Provenance: each value below was estimated by a machine-learned model emulating the named method, and none was calculated or measured. Some random noise has been added.

The ML-predicted DFT-HSE06 capture energy (drop in energy on adding one neutral interstitial to the neutral cluster) for the vacancy-dopant cluster Mg2V in diamond cubic Si (Fd-3m) with the S_i defect attached is 4.7 eV.
The value we adopt for the ML-predicted DFT-HSE06 association energy for neutral pair from neutral constituents (isolated defects minus complex) of As on O's site next to interstitial Sc in theta-Al2O3 (C2/m) is about 4.81 eV.
For the interface segregation energy of Si at a site normally held by Ge in the interfacial region of rhodium silicide (FeSi type)/germanium (110) (remark: an idealized interface), ML-predicted DFT-r2SCAN yields -0.2 eV.
According to ML-predicted r2SCAN+rVV10, the work of separation for the palladium (111)/delafossite-structured PtCoO2 (11-20) interface after the addition of Cl at 1/3 monolayer coverage (remark: this method has passed no lab check, and failed one on pairs that react) equals about 1.3 J/m^2.
For the (S(O)–Ga(Zr)) defect complex in monoclinic ZrO2, the binding energy (positive if they attract) (between neutral defects) at the ML-predicted DFT-HSE06 level of theory is about 1.92 eV.
In the case of the Mn-on-W substitution and one W atom adsorbed on the sheet in adjacent positions in the monolayer tungsten diselenide lattice, the binding energy (drop in energy from two distant neutral defects to one neutral pair) from ML-predicted DFT-HSE06 is 1.92 eV.
The ML-predicted DFT-HSE06 value of the pairing energy (energy cost of separating the pair) for neutral pair from neutral constituents for Cu substituting for Mg complexed with a Zn interstitial in MgO is 7.02 eV.
For platinum (111) bonded to CuAl2-structured dinickel boride (101) with B at a coverage of 0.79 ML in between (remark: this method has passed no lab check, and failed one on pairs that react), the ML-predicted r2SCAN+rVV10 relaxed work of adhesion is about 4.1 J/m^2.
The short answer is that the ML-predicted DFT-HSE06 binding energy of the complex for neutral defects (isolated defects minus complex) for As on Mg's site next to interstitial O in MgO (Fm-3m) is 4.74 eV.
At the ML-predicted DFT-r2SCAN level, the segregation energy for the B_i defect at the interface of SiGe (001) with an overlayer of strontium (fcc) (remark: an idealized interface) is -3.48 eV.
Note on the Bi-S pair (Bi_{As}–S_{As}) in AlAs: binding energy (positive if they attract) (between neutral defects) with ML-predicted DFT-HSE06 is 0.5 eV.
In the ML-predicted DFT-HSE06 description of the (S_{C} + Ti_{i}) complex in 4H-SiC, the binding energy (positive if they attract) (between neutral defects) is 0.50 eV.
The incremental binding energy (separate cluster and interstitial minus the combined complex, all neutral) that ML-predicted DFT-HSE06 assigns to interstitial Fe trapped by a vacancy decorated with two In on adjacent substitutional sites in diamond cubic Si (Fd-3m) is 2.15 eV.
With ML-predicted DFT-HSE06, the complex binding energy (neutral defects, > 0 is attractive) for the (Br_Si–Sb_Ge) defect complex in zinc-blende Si₀.₅Ge₀.₅ (an ordered alloy) is 0.98 eV.
The ML-predicted DFT-r2SCAN interfacial segregation energy for a single O interstitial at the silicon (001) face beneath a layer of BeAu (relaxed from COD 1510595) (remark: an idealized interface) is -1.0 eV.
Checked the ML-predicted DFT-HSE06 binding energy E_b for neutral defects (> 0 is attractive) for the (Va_S–Ag_i) defect complex in 2H-WS2 and got about 2.89 eV.
For substitutional Fe on the Mo site directly beside the Al adatom in monolayer molybdenum disulfide, the ML-predicted DFT-HSE06 neutral-state binding energy is 2.7 eV.
For the Ni interstitial at the plane of contact between niobium monoboride and silicon (001) (remark: an idealized interface), the ML-predicted DFT-r2SCAN dopant segregation energy (positive if the dopant prefers the semiconductor interior to every interface site) is -1.75 eV.
